# Learned estimates of DFT results (not calculations)

With ML-DFT-r2SCAN, we obtain for a neutral Sn vacancy in Sr3Al2Sn2 (Immm) (Sn-rich) an E_f of 2.9 eV.